{"formula": "Ge₀.₂₈S₀.₇₂ glass", "xc": "ML-r²SCAN+D3", "remark": "a learned potential made the glass", "ΔE_f [eV atom⁻¹]": -0.2}
{"formula": "Sc₀.₃₈Ta₀.₃₁Ga₀.₃₁O₁.₈₁ glass", "xc": "ML-r²SCAN", "remark": "a learned potential made the glass", "ΔE_f [eV atom⁻¹]": -3.0}
{"formula": "Sb₀.₁₃B₀.₁₈Te₀.₅₂Se₀.₁₇ glass", "xc": "ML-r²SCAN+D3", "remark": "a learned potential made the glass", "ΔE_f [eV atom⁻¹]": -0.1}
{"formula": "amorphous As32Ge6Se62", "xc": "ML-r²SCAN+D3", "remark": "a learned potential made the glass", "ΔE_f [eV atom⁻¹]": -0.1}